Q: What does ML-r²SCAN+rVV10 give for TmTiGe (thulium titanium germanide) in P4/nmm, no. 129?
A: The ħω_p is 2.78 eV.